# Approximate values from a learned model for known or invented materials

cubic AlSb(110) covered by monoclinic ZnSiO3(010) by ML-r²SCAN+rVV10 (remark: this method failed a lab check) => interface separation energy 0.91 J/m^2
cubic BeSe(110) covered by orthorhombic InI(001) by ML-r²SCAN+rVV10 (remark: this method failed a lab check) => interface separation energy 0.28 J/m^2
cubic SrO(100) covered by cubic InAs(111)A by ML-r²SCAN+rVV10 (remark: this method failed a lab check) => interface separation energy 0.73 J/m^2
monoclinic Cu2GeSe3(010) covered by chalcopyrite CaGeN2(110) by ML-r²SCAN+rVV10 (remark: this method failed a lab check) => interface separation energy 1.36 J/m^2